{"compound": "Y3ScS6", "space_group": "Pnnm", "system": "Sc vacancy", "method": "ML-HSE06 hybrid DFT", "remark": "further charges may be stable", "transition level ε(0/-1) measured from the VBM [eV]": 0.44}
{"compound": "rhombohedral KBa2BiTe2PtAu2", "space_group": "R3, No. 146", "system": "V_{Ba}", "method": "ML-DD-RSH-CAM", "remark": "further charges may be stable", "transition level ε(+1/0) measured from the VBM [eV]": 0.03}
{"compound": "stack with a mixed oxide of lutetium (75%) and barium (25%) between amorphous SiO2 and amorphous HfO2", "method": "ML-r2SCAN meta-GGA", "remark": "a learned potential made the glass; this method failed a lab check; the HfO2 is largely crystalline", "ΔVth [V]": -0.580}
{"compound": "amorphous 88SiO2-12MgO (mol%)", "method": "ML-r²SCAN with HSE06's shift", "remark": "a learned potential made the glass; this method failed a lab check", "estimated band gap energy by the Tauc method [eV]": 7.06}
{"compound": "orthorhombic Ni6Zn5Si", "space_group": "Immm, No. 71", "system": "(103)-oriented surface", "method": "ML-RPBE", "ΔE_H (RPBE) [eV]": -0.45}
{"compound": "orthorhombic EuYRh6B4", "space_group": "Pmmm, No. 47", "system": "(001)-oriented surface", "method": "ML-r²SCAN+rVV10", "work function φ [eV]": 3.37}
{"compound": "monoclinic CrVO2(OH)2", "space_group": "P21/c, No. 14", "method": "ML-r²SCAN and r²SCAN+rVV10", "electronic dielectric constant": 5.50}
{"compound": "hexagonal K4PaBSe14", "space_group": "P-62c, No. 190", "method": "ML-r²SCAN+rVV10", "hole effective mass mh* [mₑ]": 3.08}